Surrogate-model predictions

According to ML-predicted r²SCAN+rVV10, a film of hexagonal HfB2(0001) on cubic LaH2(111) has an ideal work of separation (W_sep) of 3.38 J m⁻².